Output of a DFT surrogate (not calculations):

With ML-r2SCAN, we obtain for Nd₂NI₃ (space group C2/m) an elastic constant (C11) of 36 GPa.

With ML-r2SCAN, we obtain for CsTlO₂ (space group R-3m) an elastic constant (C11) of 136 GPa.

With ML-r2SCAN, we obtain for Mn2HoTe4 (space group C2/m) an elastic constant (C11) of 67 GPa.

Calculations on TbNi₄P₂ (space group P4₂/mnm) with ML-r2SCAN yield an elastic constant (C11) of 270 GPa.

With ML-r2SCAN, we obtain for HgAu (space group R-3m) an elastic constant (C11) of 94 GPa.

With ML-r2SCAN, we obtain for SmCuO2 (space group R-3m) an elastic constant (C11) of 182 GPa.

With ML-r2SCAN, we obtain for GeMo3Te6 (space group P63/mcm) an elastic constant (C11) of 113 GPa.

With ML-r2SCAN, we obtain for Ir6Pt (space group C2/m) an elastic constant (C11) of 603 GPa.

Calculations on ErHgSn (space group P6₃mc) with ML-r2SCAN yield an elastic constant (C11) of 126 GPa.

With ML-r2SCAN, we obtain for Sc₃GaFe₆Co₆Pd₂ (space group Immm) an elastic constant (C11) of 226 GPa.

With ML-r2SCAN, we obtain for Sr10Zr9Si6O5 (space group P3m1) an elastic constant (C11) of 133 GPa.

Calculations on TiNbIn2 (space group P4/mmm) with ML-r2SCAN yield an elastic constant (C11) of 158 GPa.